Rough figures, taken from calculations and perturbed at random

According to approximate HSE06, the C_O-Ti_Hf pair in m-HfO2 (remark: some electrons of C_O–Ti_Hf(-3) may be the host's own) has a binding energy associated with C_O(-2) + Ti_Hf(-1) → C_O–Ti_Hf(-3) of -0.43 eV.